Machine-learning estimates, not calculations

Task: estimate the ML-estimated r2SCAN result for diffusing Be interstitials in the 0 charge state in C (diamond-cubic).
Answer: energy barrier for diffusion (excluding formation) 1.76 eV

Task: estimate the ML-HSE06 result for Re on Sc moving with a neighbouring V_Sc in charge state -4 in Sc2O3 (bixbyite).
Answer: migration barrier 2.89 eV